Estimated by a model fitted to DFT

tetragonal WSi2(110) covered by body-centered cubic Na(110) by ML-estimated r2SCAN+rVV10 → ideal work of separation 1.5 J/m^2
cubic LaAlO3(110) covered by orthorhombic CdP2(100) by ML-estimated r2SCAN+rVV10 → ideal work of separation 1 J/m^2
K(110) on C-ended Ti3AlC(001) (antiperovskite structure) by ML-estimated r2SCAN+rVV10 (remark: this method has passed no lab check, and failed one on pairs that react) → ideal work of separation 0.7 J/m^2
orthorhombic SiS2(010) covered by monoclinic ZrTe3(001) by ML-estimated r2SCAN+rVV10 (remark: this method failed a lab check: work of separation) → ideal work of separation 0.2 J/m^2
Cmcm CaAg(010) on Fm-3m Mg2Si(111) by ML-estimated r2SCAN+rVV10 (remark: this method failed a lab check: work of separation) → ideal work of separation 1.1 J/m^2
hexagonal ZnO(11-20) covered by orthorhombic Cu3Ge(001) by ML-estimated r2SCAN+rVV10 (remark: this method failed a lab check: work of separation) → ideal work of separation 1.2 J/m^2
B2 NdZn(110) covered by cubic Laves phase HfMo2(100) by ML-estimated r2SCAN+rVV10 → ideal work of separation 3.2 J/m^2
hexagonal Nb2AlC(0001) covered by tetragonal MoB(001) by ML-estimated r2SCAN+rVV10 → ideal work of separation 5.7 J/m^2